Surrogate-model predictions

When Si on Al's site next to Ti on Al's site in theta-Al2O3 (C2/m) is calculated with ML-estimated DFT-HSE06, the complex binding energy (positive means attraction) for Si_Al^{+1} + Ti_Al^{+1} ⇌ (Si_Al-Ti_Al)^{+2} is -0.45 eV.
We ran surrogate DFT-HSE06 on the (Zr_Zn + P_Zn) complex in B4 ZnO and found that its complex binding energy (positive means attraction) for P_Zn^{+1} + Zr_Zn^{+2} ⇌ (P_Zn-Zr_Zn)^{+3} is -0.57 eV.
We ran ML-DFT-HSE06 on the (Li_Al + Fe_La) complex in rhombohedral perovskite LaAlO3 and found that its complex binding energy (positive means attraction) for neutral pair from neutral constituents is 0.89 eV.
When the (Se_C + Ag_Si) complex in 4H-SiC is calculated with surrogate DFT-HSE06, the complex binding energy (positive means attraction) for Ag_Si^{0} + Se_C^{+2} ⇌ (Ag_Si-Se_C)^{+2} is 0.9 eV.
We ran ML-DFT-HSE06 on the (Zr_Si + Br_O) complex in quartz (SiO2) (P3221, trigonal) and found that its complex binding energy (positive means attraction) for Br_O^{+1} + Zr_Si^{0} ⇌ (Br_O-Zr_Si)^{+1} is 0.63 eV.
When Cl on O's site next to P on Y's site in cubic Y2O3 (Ia-3) is calculated with ML-estimated DFT-HSE06, the complex binding energy (positive means attraction) for Cl_O^{+3} + P_Y^{+2} ⇌ (Cl_O-P_Y)^{+5} is 0.11 eV.
When the (N_i + Ca_Sn) complex in tetragonal rutile SnO2 is calculated with estimated DFT-HSE06, the complex binding energy (positive means attraction) for E_F = E_v + E_g/2 is 2.53 eV.
When the (Na_Mg + K_Mg) complex in rock-salt MgO is calculated with estimated DFT-HSE06, the complex binding energy (positive means attraction) for K_Mg^{-1} + Na_Mg^{-1} ⇌ (K_Mg-Na_Mg)^{-2} is -0.35 eV.
When a vanadium interstitial defect next to a carbon interstitial defect in beta-Ga2O3 (C2/m, monoclinic) is calculated with ML-predicted DFT-HSE06, the complex binding energy (positive means attraction) for C_i^{0} + vanadium_i^{+1} ⇌ (C_i-vanadium_i)^{+1} is 1.09 eV.
When the (Ga_N + C_N) complex in hexagonal BN is calculated with estimated DFT-HSE06, the complex binding energy (positive means attraction) for C_N^{-1} + Ga_N^{-2} ⇌ (C_N-Ga_N)^{-3} is -1.32 eV.
When the (K_i + Co_i) complex in Si-I is calculated with surrogate DFT-HSE06, the complex binding energy (positive means attraction) for Co_i^{0} + K_i^{+1} + e⁻ ⇌ (Co_i-K_i)^{0} is 0.2 eV.
We ran estimated DFT-HSE06 on the (Ni_i + As_O) complex in ferroelectric orthorhombic HfO2 and found that its complex binding energy (positive means attraction) for neutral pair from neutral constituents is 1.72 eV.
We ran ML-predicted DFT-HSE06 on the (Ga_Al + As_N) complex in wurtzite AlN and found that its complex binding energy (positive means attraction) for As_N^{+1} + Ga_Al^{0} ⇌ (As_N-Ga_Al)^{+1} is 0.19 eV.
We ran estimated DFT-HSE06 on the (Te_N + Cd_Ga) complex in wurtzite GaN and found that its complex binding energy (positive means attraction) for Cd_Ga^{-1} + Te_N^{+1} ⇌ (Cd_Ga-Te_N)^{0} is 0.66 eV.
We ran surrogate DFT-HSE06 on the (Mg_Ge + Hf_Ge) complex in rutile GeO2 and found that its complex binding energy (positive means attraction) for Hf_Ge^{0} + Mg_Ge^{-1} ⇌ (Hf_Ge-Mg_Ge)^{-1} is 0.27 eV.
When Lu on In's site next to interstitial Li in CuAu-I ordered InGaAs2 (P-4m2) (an ordered alloy) is calculated with estimated DFT-HSE06, the complex binding energy (positive means attraction) for Lu_In^{0} + Li_i^{+1} ⇌ (Lu_In-Li_i)^{+1} is 0.01 eV.